ML estimates for possibly hypothetical materials:

formula, space group, system, method, solution energy referenced to the solute's elemental chemical potential [eV]
fcc aluminum, -, isolated Zr solute atom, ML-r2SCAN, -1.31
manganese metal, P4132, isolated Sn solute atom, ML-r2SCAN, -0.06
Zr, P63/mmc, dilute Pd solute, ML-r2SCAN, -0.47
bismuth, Fm-3m, isolated Rh solute atom, ML-r2SCAN, 0.59